Surrogate-model predictions

cubic indium oxide, Va(O)–Beᵢ center by estimated hybrid DFT (HSE06) → association energy (Va(O)²⁺ + Beᵢ²⁺ -> (Va(O)-Beᵢ)⁴⁺, energy released on pairing) -1.27 eV
alpha-alumina, Zn(Al)–Naᵢ center by surrogate hybrid DFT (HSE06) (remark: shallow levels aren't counted) → charge-state transition level (2+/1+) under the CBM 7.9 eV
SiC [F-43m], Cl migration by the vacancy mechanism, 3C, on Si's site, paired with a vacancy of Si, charge -1 by ML-DFT (r2SCAN) → migration barrier 4.5 eV
wurtzite gallium nitride [P6₃mc], Y(Ga)–Hᵢ center by ML-hybrid DFT (HSE06) → association energy (neutral pair from neutral constituents, energy released on pairing) 0.54 eV
BeO [P63mc], S migration by the interstitial mechanism, wurtzite, charge 0 by estimated DFT (r2SCAN) → migration barrier 1.4 eV
m-hafnium oxide, Lu(Hf)–Re(Hf) center by estimated hybrid DFT (HSE06) (remark: shallow levels aren't counted) → charge-state transition level (1-/2-) referenced to the VBM 5.06 eV
MgO [Fm-3m], C on Mg's site next to Cd on Mg's site by surrogate hybrid DFT (HSE06) → association energy (neutral pair from neutral constituents, energy released on pairing) 0.68 eV
silicon-I, Se(Si)–Fᵢ center by ML-estimated hybrid DFT (HSE06) (remark: shallow levels aren't counted) → charge-state transition level (1+/0) referenced to the VBM 1.11 eV
zinc-blende AlAs [F-43m], Ta on Al's site next to Te on As's site by estimated hybrid DFT (HSE06) (remark: shallow levels aren't counted) → charge-state transition level (2+/1+) referenced to the VBM 0.76 eV
wurtzite zinc oxide, C(O)–Mo(Zn) center by surrogate hybrid DFT (HSE06) → association energy (Fermi energy at the conduction band edge, energy released on pairing) 1.79 eV
alpha-quartz silica, Cuᵢ–Liᵢ center by ML-predicted hybrid DFT (HSE06) (remark: shallow levels aren't counted) → charge-state transition level (2+/0) referenced to the VBM 4.38 eV
monoclinic ordered Hf₀.₅Zr₀.₅O₂ [Pc], Ge(Zr)–Y(Zr) center, an ordered alloy by ML-estimated hybrid DFT (HSE06) → association energy (neutral pair from neutral constituents, energy released on pairing) 0.48 eV
cuprite (cuprous oxide), C(O)–S(O) center by ML-hybrid DFT (HSE06) → association energy (C(O)²⁻ + S(O)⁰ -> (C(O)-S(O))²⁻, energy released on pairing) 0.17 eV
cubic gallium arsenide, Cl(As)–Hᵢ center by surrogate hybrid DFT (HSE06) → association energy (Cl(As)²⁺ + Hᵢ¹⁻ -> (Cl(As)-Hᵢ)¹⁺, energy released on pairing) 1.6 eV
beta-silicon nitride, Mg(Si)–Sc(Si) center by ML-estimated hybrid DFT (HSE06) → association energy (Mg(Si)²⁻ + Sc(Si)¹⁻ -> (Mg(Si)-Sc(Si))³⁻, energy released on pairing) -1.31 eV
tetragonal zirconia [P4₂/nmc], Tiᵢ migration, q=+4 by ML-predicted DFT (r2SCAN) → migration barrier 2.15 eV
zincblende Si₀.₅Ge₀.₅, Sn(Si)–Oᵢ center, an ordered alloy by surrogate hybrid DFT (HSE06) → association energy (Sn(Si)⁰ + Oᵢ⁰ -> (Sn(Si)-Oᵢ)⁰, energy released on pairing) -0.04 eV
β-gallium oxide [C2/m], Heᵢ migration, q=0 by ML-DFT (r2SCAN) → migration barrier 0.56 eV
zincblende zinc sulfide [F4̄3m], C(Zn)–Clᵢ center by estimated hybrid DFT (HSE06) → association energy (Fermi energy at mid-gap, energy released on pairing) 1.81 eV
cubic boron arsenide [F4̄3m], Bᵢ–Kᵢ center by surrogate hybrid DFT (HSE06) → association energy (neutral pair from neutral constituents, energy released on pairing) 1.77 eV
monoclinic InGaZnO₄ (IGZO) [P2/m], Si(Zn)–Va(In) center, an ordered alloy by estimated hybrid DFT (HSE06) (remark: shallow levels aren't counted) → charge-state transition level (2+/0) referenced to the VBM 0.77 eV
rutile tin dioxide, Mg(Sn)–N(O) center by ML-predicted hybrid DFT (HSE06) (remark: shallow levels aren't counted) → charge-state transition level (3+/2+) referenced to the VBM 1.23 eV
tetragonal ZrSiO₄ (zirconium silicate) [I4₁/amd], Cd(Zr)–Ta(Zr) center by ML-hybrid DFT (HSE06) → association energy (Cd(Zr)¹⁻ + Ta(Zr)¹⁺ -> (Cd(Zr)-Ta(Zr))⁰, energy released on pairing) 0.45 eV